Machine-learning estimates, not calculations

crystal & space group & system & functional & stabilization energy of the pair in Mo_W(0) + Sc_W(-2) → Mo_W–Sc_W(-2) [eV] \\
\hline
2H-WSe2 & P63/mmc & 1NN complex of the Mo_W substitutional defect with one Sc atom in place of a host W atom & estimated HSE06 & -0.12 \\